Values estimated by a neural network for real and hypothetical materials (not calculations).

We ran ML-r2SCAN on a-Si0.53Al0.3P0.17O1.935 (remark: a learned potential made the glass) and found that its static dielectric constant is 4.45.
When a-La0.74Li0.15Ca0.11OxNy (N/(N+O) = 0.59) is calculated with ML-r2SCAN (remark: a learned potential made the glass), the static dielectric constant is 26.3.
We ran ML-r2SCAN on a-Sn0.6Zn0.23W0.17O1.94 (remark: a learned potential made the glass) and found that its static dielectric constant is 14.7.
We ran ML-r2SCAN on a-Ta0.51Ti0.38Bi0.11O2.2 (remark: a learned potential made the glass) and found that its static dielectric constant is 23.9.
We ran ML-r2SCAN on a-As41Ge44Se7Te8 (remark: a learned potential made the glass) and found that its static dielectric constant is 22.4.
We ran ML-r2SCAN on a-B0.81Te0.19O1.595 (remark: a learned potential made the glass) and found that its static dielectric constant is 6.13.
We ran ML-r2SCAN on a-In0.68Ga0.24Si0.08O1.54 (remark: a learned potential made the glass) and found that its static dielectric constant is 14.1.
When amorphous Si52Y29P19 oxide is calculated with ML-r2SCAN (remark: a learned potential made the glass), the static dielectric constant is 7.16.
We ran ML-r2SCAN on a-As12Ge52Se36 (remark: a learned potential made the glass) and found that its static dielectric constant is 20.6.
When 41.9BaO–16.3Sc2O3–27.9SnO2–14WO3 glass (mol%) is calculated with ML-r2SCAN (remark: a learned potential made the glass), the static dielectric constant is 14.5.
We ran ML-r2SCAN on a-Al49S51 (remark: a learned potential made the glass) and found that its static dielectric constant is 9.4.
We ran ML-r2SCAN on a-Al0.57Nb0.2In0.12Hf0.11O1.755 (remark: a learned potential made the glass) and found that its static dielectric constant is 13.5.